* Y4Hf3Al14Ga2Pd6 (001) surface (P4/nmm): ML-r2SCAN meta-GGA specific surface energy 1.4 J m-2
* amorphous germanium-tellurium-selenium-sulfur (21 at.% Ge, 8 at.% Te, 62 at.% Se and 9 at.% S): ML-r²SCAN with HSE06's shift (remark: a learned potential made the glass; this method failed a lab check) predicted Eg (Tauc) 1.6 eV
* Ba2TeO (P4/nmm): ML-r²SCAN+rVV10 me* 0.4 m_0
* NiSnTe (100) surface (P2_13): ML-r2SCAN meta-GGA OH adsorption energy (r2SCAN) 0.2 eV
* Li3Mn (Pm-3m), paired Li-on-Mn and Mn-on-Li antisites, charge: 0: ML-r2SCAN meta-GGA defect formation energy E_form of a closely spaced antisite pair 0.0 eV
* SrCaGe2O6 (111) surface (Pmn2_1): ML-r2SCAN meta-GGA specific surface energy 1.2 J m-2
* La2RuSb2 (P4/mbm): ML-r²SCAN+rVV10 formation enthalpy -0.9 eV atom⁻¹
* Mg3Ru2O8 (C2/m), (20-1) surface: ML-r2SCAN meta-GGA specific surface energy 1.0 J m-2
* SrMg3Pt2 (C2/m): ML-r2SCAN meta-GGA plasma frequency 3.8 eV
* TiNb3O6 (101) surface (I-4), from the bulk band edges: ML-HSE06 hybrid DFT ionization energy 4.5 eV
* AgCu15P16N32 (112) surface (I-4): ML-r2SCAN meta-GGA ionization energy 5.0 eV
* La2MgAl3 (10-14) surface (R-3m): ML-r²SCAN+rVV10 specific surface energy 1.3 J m-2
* amorphous B51Te49 oxide: ML-r²SCAN+rVV10 (remark: a learned potential made the glass) formation energy per atom (E_form) -1.7 eV atom⁻¹
* Sc2MoCrO8 (Cmmm): ML-r²SCAN+U and HSE06 high-frequency dielectric constant ε∞ 6.0
* amorphous Zr0.5Ti0.5O1.71N0.19 on monolayer MoS2: ML-r²SCAN with hybrid band edges (remark: a learned potential made the glass; this method failed a lab check) electron injection barrier 0.9 eV
* Pd2Cu (C2/m): ML-r²SCAN+rVV10 shear modulus 54 GPa
* Au(100) [Fm-3m]/Sm2O2Se(01-11) [P-3m1] contact: ML-r²SCAN+rVV10 with HSE06 band edges (remark: this method failed a lab check; 4f levels left out) n-type barrier height 1.7 eV
* ZnS(110) [F-43m]/SiC(100) [F-43m]: ML-r²SCAN+rVV10 with HSE06 band edges VBO (ZnS relative to SiC) -0.3 eV
* Ga0.75In0.25As/GaSb0.1875As0.8125 interface on a (110) GaAs0.55P0.45 substrate: ML-HSE06 + spin-orbit coupling (remark: this method failed a lab check) CBO (GaAs0.8125Sb0.1875 relative to In0.25Ga0.75As) 0.2 eV
* TiAl8CoC8 (P-6m2), paired Al-on-Ti and Ti-on-Al antisites, charge: 0: ML-r2SCAN meta-GGA defect formation energy E_form of a closely spaced antisite pair 0.5 eV
* Sb(0001)/Na2O(111) (antifluorite structure) interface: ML-r²SCAN+rVV10 (remark: this method failed a lab check) ideal work of separation (W_sep) 0.3 J m-2
* ZrAu (30-31) surface (P6/mmm): ML-r²SCAN+D4 vacuum work function 3.9 eV
* double-layer PdI2O6: ML-r²SCAN+rVV10 (remark: this method failed a lab check) interfacial work of separation 0.80 J m-2
* amorphous Si72Ni28 oxynitride with 54% N: ML-r2SCAN meta-GGA (remark: a learned potential made the glass) static relative permittivity 8